Machine-learning estimates, not calculations

rock-salt KH(100) with a D03 Fe3Al(110) overlayer by ML-estimated r2SCAN+rVV10 (remark: this method failed a lab check: work of separation) → work of separation (WoS) 0.77 J m⁻²